Within ML-DFT (r2SCAN), CuRhBa (space group P-6m2) is found to have a predicted band gap of 0.00 eV.
Ru18Ni10V3Sc5 (space group Immm) was studied in ML-DFT (r2SCAN), where its predicted band gap equals 0.00 eV.
Within ML-r²SCAN+rVV10, Cd2Zn4V3N9 (space group R-3m) is found to have a predicted band gap of 1.00 eV.
Within ML-DFT (r2SCAN), TiErSb (space group I4/mmm) (remark: 4f levels left out) is found to have a predicted band gap of 0.00 eV.